compound, space group, case, method, result
AgNiVO4, P21/c, -, ML-r²SCAN, n-type DOS effective mass 5.3 m_e
Al₅FeNi₈Ge₂Bi₄, "P4/mbm, #127", -, ML-r²SCAN, interband ε_2 averaged over 800–2500 nm 42.4
TiMoAlAs, "R3̄m, #166", neutral arsenic vacancy (V_{As}), ML-GGA-PBEsol, total magnetic moment difference (cell with one vacancy minus perfect cell) 0.001 Bohr magnetons
ZrRhBi, "P6̄2c, #190", "neutral zirconium vacancy (V_{Zr}), Zr-rich", ML-r²SCAN, unrelaxed defect formation energy 2.96 eV